Estimated by a model fitted to DFT

## NbAs(001) covered by YSi(010)
ML-predicted r²SCAN+rVV10 results
work of separation: 2.63 J/m²

## Pm-3m Pd3Sn(110) on P21/c XeF4(10-2)
ML-predicted r²SCAN+rVV10 results
remark: this method failed a lab check: work of separation
work of separation: 3.68 J/m²

## Ti2AlC(0001) covered by RuO2(110)
ML-predicted r²SCAN+rVV10 results
work of separation: 5.6 J/m²

## Ta(100) covered by Cr3C(001)
ML-predicted r²SCAN+rVV10 results
work of separation: 5.26 J/m²